Formula & Space group & System & Theory & Half the trace of the surface stress tensor (tensile positive) [N/m] \\
\hline
Y$_{2}$ZnFe & Pnma & (010) facet & ML-r2SCAN & 0.65 \\
Hg$_{2}$Be$_{3}$SeS$_{4}$ & I$\bar{4}$m2 & (111) facet & ML-r2SCAN+rVV10 & 0.20 \\
Ag$_{5}$Pd$_{4}$Si$_{6}$ & Immm & (101) facet & ML-r2SCAN & 0.65 \\
Chevrel-phase lead molybdenum sulfide & - & (21$\bar{3}$1) facet & ML-r2SCAN & 0.20 \\
holmium aluminate & P6$_{3}$/mmc & (10$\bar{1}$2) facet & ML-r2SCAN & 0.80 \\
L21 Co$_{2}$TaAl & - & (100) facet & ML-r2SCAN & 3.21 \\
Ba$_{8}$NiPdAu$_{2}$ & P2/m & (111) facet & ML-r2SCAN & 0.16 \\
RbMgO$_{2}$ & P$\bar{1}$ & (010) facet & ML-r2SCAN+U & 0.43 \\
ZnBiSe$_{2}$F & P4/nmm & (112) facet & ML-r2SCAN+rVV10 & 0.35 \\
TaMoC & P4/nmm & (110) facet & ML-r2SCAN & 3.35 \\
Ru$_{2}$SiO$_{6}$ & Cmce & (112) facet & ML-r2SCAN & 0.97 \\
Ca7Pt3 & P63mc & (10-10) surface & ML-r2SCAN & 0.39 \\
Ta$_{9}$VO$_{25}$ & I$\bar{4}$ & (100) facet & ML-r2SCAN & 2.31 \\
CrIr$_{4}$ & I4/m & (310) facet & ML-r2SCAN & 3.16 \\
Y3HoGe2Ir2(107) slab & I4mm, tetragonal & - & ML-r2SCAN & 1.29 \\
CdZnO$_{2}$ & R3m & (01$\bar{1}$8) facet & ML-r2SCAN+rVV10 & -0.37 \\
BiScO3 & Pnma & (001) surface & ML-r2SCAN & 1.28 \\
ZnSi$_{2}$ & Fd$\bar{3}$m & (100) facet & ML-r2SCAN & 0.32 \\
Nb3GeC & Cmcm & (010) surface & ML-r2SCAN & 1.70 \\
Ga$_{4}$P$_{3}$N & Amm2 & (100) facet & ML-r2SCAN+rVV10 & 0.60 \\
Mg$_{5}$Ga$_{2}$GeO$_{12}$ & P4mm & (201) facet & ML-r2SCAN & 0.82 \\
ScMnRuSi$_{2}$ & I$\bar{4}$m2 & (001) facet & ML-r2SCAN & 0.32 \\
Ca$_{3}$Ga$_{10}$GeO$_{20}$ & C2/m & (100) facet & ML-r2SCAN & 0.16 \\
YRh$_{5}$Al$_{2}$ & I4/mmm & (101) facet & ML-r2SCAN & 2.26 \\